ML estimates for known or invented materials (not calculations).

ML-r2SCAN run on Cd1 Mg1 Pd1 (P63/mmc) finished: rms Fermi velocity = 11.0 ×10⁵ m/s
ML-r2SCAN run on B6 Co4 Fe5 Pu2 Y1 (R3m) finished: rms Fermi velocity = 1.40 ×10⁵ m/s
ML-r2SCAN run on HfZrAu2 (P4mm) finished: rms Fermi velocity = 5.21 ×10⁵ m/s
ML-r2SCAN run on Au4 Bi2 Ni1 (I4/mmm) finished: rms Fermi velocity = 6.71 ×10⁵ m/s
ML-r2SCAN run on Ga2 Ni1 Pd3 (Fm-3m) finished: rms Fermi velocity = 5.38 ×10⁵ m/s
ML-r2SCAN+rVV10 run on As3 F2 Pt1 (Fmmm) finished: rms Fermi velocity = 6.44 ×10⁵ m/s
ML-r2SCAN run on Au7 Cu4 Ni1 (P-1) finished: rms Fermi velocity = 8.1 ×10⁵ m/s
ML-r2SCAN run on Ca5 Cu3 Ga7 P6 Ru4 (I-4m2) finished: rms Fermi velocity = 3.92 ×10⁵ m/s
ML-r2SCAN run on Mn1 N2 Rh9 (P4/mmm) finished: rms Fermi velocity = 3.36 ×10⁵ m/s
ML-r2SCAN run on S1 Sc1 Se2 (Cmcm) finished: rms Fermi velocity = 13.4 ×10⁵ m/s
ML-r2SCAN run on B2 Mn1 Nb2 (Immm) finished: rms Fermi velocity = 3.31 ×10⁵ m/s
ML-r2SCAN run on Mg1 Sr3 Y1 (I4mm) finished: rms Fermi velocity = 2.75 ×10⁵ m/s